tetragonal MgRh₂Bi₂ in P4/nmm, tetragonal
functional: ML-DFT-r2SCAN
predicted energy band gap: 0.00 eV

Nb₃B₂ (100) (P4/mbm)/SnSe (100) (Pnma) stack
functional: ML-r2SCAN+rVV10
remark: this method failed a lab check
work of separation: 2.45 J/m^2

tetragonal Ga₄GeSiTe₂ in I4̄2m, tetragonal, (102) face
functional: ML-r2SCAN+rVV10
VBM depth below vacuum: 4.97 eV

trigonal Ti₄TeSe₇ in P3m1, trigonal, (0001) face
functional: ML-rev-vdW-DF2
work function: 5.44 eV

hexagonal Y₃Rh₈Al₁₉ in P6₃/mmc, hexagonal, (0001) face
functional: ML-RPBE
RPBE ΔE_ads(*O): -1.66 eV

CdRu–a-HfO₂ interface, interfacial oxygen 4.5 nm⁻²
functional: ML-DFT-r2SCAN
remark: a learned potential made the glass
work of separation W_sep without relaxation: 2.40 J/m^2

monoclinic LaSnF₇ in P2₁, monoclinic
functional: ML-DFT-HSE06
electronic part of the relative permittivity (ε_el): 2.07

triclinic AgLa₂Ni₄Ga₂ in P1, triclinic
functional: ML-DFT-r2SCAN
shear modulus μ: 27.2 GPa

ZrNb5C5 in C2/m, (100) surface
functional: ML-RPBE
RPBE adsorption energy of CO: -2.38 eV

CaSi on β-Ga2O3(-201)
functional: ML-DFT-r2SCAN
interface energy E_int: -3.98 J/m^2

orthorhombic In₂SiO₅ in Pnma, orthorhombic, (100) face
functional: ML-DFT-r2SCAN
VBM depth below vacuum: 7.28 eV

amorphous ScLaTaOx (Sc:La:Ta = 37:36:27)
functional: ML-r2SCAN+rVV10
remark: a learned potential made the glass
ρ: 6.24 g/cm^3